All values below are estimates from a machine-learned model of what the named method would give, not calculations or measurements. Some random noise has been added.

With ML-predicted HSE06 hybrid DFT, the incremental interstitial binding energy for Ni at an interstitial site attached to the dopant-decorated vacancy Sb2V in silicon-I (remark: all defects neutral) is about 2.7 eV.
For Sr on In's site next to interstitial Ru in CuAu-I ordered InGaAs2 (P-4m2, an ordered alloy), we find the ML-predicted HSE06 hybrid DFT binding energy (positive if they attract) (between neutral defects) to be 1.2 eV.
According to ML-predicted r2SCAN+rVV10, the work of separation (relaxed separated slabs minus the joined interface, per unit area, with the impurity on its preferred side) for the Ru(0001)/tungsten carbide-structured TaN(10-10) boundary decorated with a sheet density of 8.3e14 S atoms per cm² (remark: this method has passed no lab check, and failed one on pairs that react) equals 0.5 J/m^2.
At the ML-predicted HSE06 hybrid DFT level, the complex binding energy for neutral pair from neutral constituents (positive means attraction) for the Sn_Si-Sc_i complex in β-silicon nitride is 1.1 eV.
If you need the binding energy of the complex for neutral pair from neutral constituents (energy cost of separating the pair) for the Re_Zn–Al_i pair in zinc-blende ZnSe (F-43m), ML-predicted HSE06 hybrid DFT gives 2.3 eV.
The work of separation obtained with ML-predicted r2SCAN+rVV10 for HfN(001) coated with Cu(111), with a sheet density of 3.9e14 Zr atoms per cm² at the boundary (remark: this method has passed no lab check, and failed one on pairs that react) is about 3.3 J/m^2.
In the case of N on O's site next to Ni on Ti's site in anatase TiO2 (I41/amd), the binding energy of the complex (neutral defects, positive = bound) from ML-predicted HSE06 hybrid DFT is 0.3 eV.
Note on the Li_i-Se_As complex in zinc-blende BAs: binding energy (positive if they attract) (between neutral defects) with ML-predicted HSE06 hybrid DFT is 0.3 eV.
ML-predicted HSE06 hybrid DFT | C on Si's site next to interstitial Ag in zinc-blende SiGe (F-43m, an ordered alloy) | E<sub>b</sub> for neutral pair from neutral constituents (positive means attraction) | 0.1 eV
For a film of Ta(110) on TiAl-ended Ti3AlN(001) with 4.5 atoms/nm² of N at the interface (remark: this method has passed no lab check, and failed one on pairs that react), we find the ML-predicted r2SCAN+rVV10 work of separation (relaxed, with the impurity staying on whichever surface gives the lower energy) to be 3.3 J/m^2.
Evaluating the binding energy (positive if they attract) (between neutral defects) for the C-Ba pair (C<sub>Si</sub>–Ba<sub>Si</sub>) in diamond cubic Si (Fd-3m, cubic) with ML-predicted HSE06 hybrid DFT gives about 1.44 eV.
For the binding energy E_b for neutral pair from neutral constituents (> 0 is attractive) of the manganese–manganese complex (Mn_i–Mn_i) in ordered Hf0.5Zr0.5O2 (Pc, an ordered alloy), ML-predicted HSE06 hybrid DFT yields about 0.86 eV.
In the case of an interstitial Ta atom attached to the vacancy-dopant cluster B3V in Si-I, the attachment energy (one extra neutral interstitial joining a neutral cluster, positive if bound) from ML-predicted HSE06 hybrid DFT is about 4.4 eV.
